Approximate values from a learned model for real and hypothetical materials (not calculations).

## Cr5P2Te4 homobilayer
ML-r²SCAN+rVV10 results
remark: this method failed a lab check
ideal work of separation: 0.380 J/m2

## orthorhombic iron chromium oxide Fe2Cr3O12 (Pbcn, #60)
ML-r²SCAN+U+rVV10, with HSE06's ε∞ results
static dielectric constant ε0: 11.2

## monoclinic As2CuFe2H2O10 (P2_1/c, #14)
ML-r²SCAN+U and HSE06 results
static dielectric constant ε0: 9.3

## TiSi2(010) [Cmcm] contact to orthorhombic Ba2PdF6(100)
ML-r²SCAN+rVV10 with HSE06 band edges results
remark: this method failed a lab check
n-SBH: 1.13 eV

## hexagonal LaCo4Ag intermetallic (P6/mmm, #191), (0001)-oriented surface
ML-DFT-r2SCAN results
surface energy γ: 1.34 J/m2

## orthorhombic BaCuScSeTe2 (Cmcm, #63), Br_Se center
ML-DFT-HSE06 results
remark: further charges may be stable
(+/0) thermodynamic transition level above the valence band edge: 0.99 eV

## trigonal potassium lithium titanium fluoride KLiTiF6 (P312, #149)
ML-DFT-r2SCAN results
electron effective mass: 43 m₀

## monoclinic CaYSc intermetallic (C2/m, #12)
ML-DFT-r2SCAN results
bulk resistivity at room temperature: 105 μΩ-cm

## monoclinic ordered CaSiAs0.5P1.5 (C2, #5)
ML-HSE06, on the structure from r²SCANh results
HSE06 electronic dielectric constant: 8.2

## Hf3Ag9SnP3O20 (I-42m)
ML-DFT-r2SCAN results
static dielectric constant ε0: 15.4

## cubic TiN(100) contact to monoclinic SrGeO3(11-1)
ML-r²SCAN+rVV10 with HSE06 band edges results
remark: this method failed a lab check
n-SBH: 0.32 eV

## MoN on ZnO(0001)
ML-r²SCAN with HSE06 band edges results
remark: this method failed a lab check
n-SBH: -0.41 eV

## orthorhombic titanium aluminum gallium phosphide TiAl3Ga13P (Pnma, #62)
ML-DFT-r2SCAN results
predicted energy band gap: 0.00 eV

## La2RuN3 (C2/c), neutral N vacancy, N-rich
ML-DFT-r2SCAN results
formation energy E_f: 1.06 eV

## cubic magnesium gallium oxide Mg2Ga3O6 (I-43m, #217)
ML-HSEsol results
predicted energy band gap: 1.05 eV

## Ag(111) on WC-terminated ζ-Fe2N-type W2C(110)
ML-r²SCAN+rVV10 results
remark: this method failed a lab check
work of separation W_sep: 2.45 J/m2

## c-BN(110) with a ZrH overlayer
ML-DFT-r2SCAN results
areal energy density of the interface: 2.22 J/m2

## orthorhombic indium scandium nitride InSc2N3 (110) surface (Cmc2_1, #36), from the bulk band edges
ML-DFT-HSE06 results
valence band maximum below the vacuum level: 5.18 eV

## TiCrAs2 (Immm)
ML-DFT-r2SCAN results
plasma energy ħω_p: 2.42 eV

## hexagonal magnesium carbide Mg3C (P-62m, #189)
ML-DFT-r2SCAN results
ΔEf: 0.12 eV per atom

## cubic NaCo2Zn intermetallic (Fm-3m, #225), (100)-oriented surface
ML-DFT-r2SCAN results
E_vac − EF: 2.95 eV

## LaHf6ScAl22Pd7 (Amm2), (102) surface
ML-DFT-r2SCAN results
surface energy γ: 1.63 J/m2

## LaRu2 on Ge(110)
ML-r²SCAN with HSE06 band edges results
remark: this method failed a lab check
n-SBH: 0.63 eV

## amorphous Ge36Se30S34
ML-r²SCAN+rVV10 results
remark: a learned potential made the glass
elastic modulus: 19.1 GPa